Rough figures, taken from calculations and perturbed at random.

The value we adopt for the approximate HSE06 E_bind for neutral defects (positive = bound) of Sn on Si's site next to interstitial N in diamond cubic Si (Fd-3m) is about 1.2 eV.
Method: approximate PBE0; property: E_bind for C_B (q = +1) + V_N (q = -1) → (C_B–V_N) (q = 0) (positive = bound); structure: a substitutional C impurity at the B site paired with a N monovacancy (CB–VN) in zinc-blende boron nitride (remark: C_B–v_N can rearrange into a lower defect; v_N can rearrange into a lower defect); value: about 2.62 eV.
In this work, the change in electron barrier height (ΔΦ_B,n) for sample 3 of the interface between amorphous Ti0.33(Si,Ge)0.67 and the underlying Si0.5Ge0.5 with P-for-Ge substitution in the film (site 3, adjacent to 4 Ti and 2 Si) at the approximate HSE06 (Ansatz, unrelaxed) level is -0.11 eV.
Method: approximate PBE0; property: (-1/-2) CTL above the VBM; structure: a substitutional Al impurity at the Si site paired with an O monovacancy (AlSi–VO) in sinoite (disilicon dinitride oxide) (remark: at or just beyond a band edge in HSE06); value: 7.18 eV.
The table lists the approximate HSE06 with spin–orbit coupling E_seg (bulk → site) for Sb for Si in plane 3 (site 1, with 4 Si as neighbours) at a contact of amorphous Ti0.50Si0.50 on Si, sample 7 as about 0.0 eV.
Next is an indium arsenide/InAs0.375P0.625 heterostructure, strained to InAs0.625P0.375 (001), where approximate HSE06 with spin–orbit coupling puts the band offset VBM(InAs) − VBM(InAs0.375P0.625) at 0.32 eV.
Approximate r²SCAN | Cl-doped Cu at 650 K | lowest site segregation energy ΔE_seg | about -1.4 eV
